Calculated results with some random noise added

When the (Ba_Hf + Cuᵢ) complex in monoclinic hafnia (space group P2₁/c) is calculated with approximate HSE06, the pairing energy (Ba_Hf⁻² + Cuᵢ⁺¹ ⇌ (Ba_Hf–Cuᵢ)⁻¹, energy released on pairing) is 0.5 eV.